crystal, space group, system, theory, result
monoclinic FeCu₄Al₃, "C2/m, No. 12", -, ML-r²SCAN, product of resistivity and mean free path 15.5 ×10⁻¹⁶ Ω m²
orthorhombic SrYCu₂Re₃, "Pban, No. 50", -, ML-r2SCAN+rVV10, "mean ε2 over 800–2500 nm (interband only, no Drude term) 34.9"
BaHgBi5, P21/m, "neutral Ba vacancy, Ba-rich", ML-r²SCAN, variation of the total magnetic moment 0.00 μB
orthorhombic Zr₃CuZn₃, "Imm2, No. 44", -, ML-r²SCAN, product of resistivity and mean free path 16.2 ×10⁻¹⁶ Ω m²
MgAu2Se4, I41/a, -, ML-r²SCAN, predicted lowest direct bandgap including spin-orbit interaction 0.98 eV
"PbSe (110) (Fm3̄m)/CaS (100) (Fm3̄m), coincidence cell 2", -, -, ML-r2SCAN+rVV10 with HSE06 band edges, conduction band offset Ec(PbSe) − Ec(CaS) -1.70 eV
monoclinic MgSrSiSe₄, "P2₁/m, No. 11", -, ML-r2SCAN+rVV10, predicted band-gap deformation potential dE_g/d ln V 1.24 eV
monoclinic Na₇Mg₃Cu₃Cl₁₆, "C2/m, No. 12", -, ML-r2SCAN+rVV10, energy distance to the next-lowest conduction band with the same spin orientation 0.56 eV